| Crystal | Space group | Method | Mean electron mass [m_e] |
|---|---|---|---|
| tetragonal Sr2SmTa2NbCu2O13 | I4/mcm, no. 140 | ML-r2SCAN meta-GGA | 1.2 |
| monoclinic K2TlF3 | C2/m, no. 12 | ML-r2SCAN meta-GGA | 0.8 |
| MgHg2ZnSe4 | R3 | ML-r2SCAN+rVV10 | 0.09 |
| orthorhombic C18H10Cl8 | Fddd, no. 70 | ML-r2SCAN+rVV10 | 3 |
| tetragonal ordered ZnSn0.5Si0.5P2 | I-4, no. 82 | ML-r2SCAN meta-GGA | 0.4 |
| trigonal YIrH6 | P3_221, no. 154 | ML-r2SCAN meta-GGA | 0.9 |
| orthorhombic PdGeS | Pca2_1, no. 29 | ML-r2SCAN meta-GGA | 0.26 |
| Ba2ZnGe2OS6 | P-421m | ML-r2SCAN+rVV10 | 0.4 |
| triclinic C12H7F4I2PO | P-1, no. 2 | ML-r2SCAN+rVV10 | 5 |
| trigonal CuAlHf2N4 | P3m1, no. 156 | ML-r2SCAN meta-GGA | 0.9 |
| monoclinic K3Rb4U3CuTe8Se3 | C2, no. 5 | ML-r2SCAN+rVV10 | 7 |
| monoclinic Bi5Mo2O12 | C2/m, no. 12 | ML-HSE06 hybrid DFT | 2.0 |
| rhombohedral Li8SnO6 (octalithium stannate) | R-3, no. 148 | ML-r2SCAN meta-GGA | 0.6 |
| Cs3LuFe2O6 | C2/m | ML-r2SCAN meta-GGA | 11 |
| CsAcGeS4 | P21/m | ML-r2SCAN+rVV10 | 1.0 |
| orthorhombic Rb2TaCl6 | Pca2_1, no. 29 | ML-r2SCAN+rVV10 | 4 |
| monoclinic La8Gd8Al16O47 | Pm, no. 6 | ML-r2SCAN meta-GGA | 9 |
| tetragonal K2CrH5 | P4/mmm, no. 123 | ML-r2SCAN meta-GGA | 1.1 |
| C10H9Cl4N3Pt | P21/m | ML-r2SCAN+rVV10 | 3 |
| monoclinic BiWO4Cl | C2/m, no. 12 | ML-r2SCAN meta-GGA | 1.6 |
| monoclinic Na4Ca2MgSi2N6 | Cm, no. 8 | ML-r2SCAN meta-GGA | 0.4 |
| KAg2Br3 | Cmcm | ML-r2SCAN+rVV10 | 0.4 |
| orthorhombic Ga2SnS4 | Cccm, no. 66 | ML-r2SCAN meta-GGA | 0.6 |
| monoclinic (YH4)(Y3O4) | P2_1/c, no. 14 | ML-r2SCAN+rVV10 | 1.0 |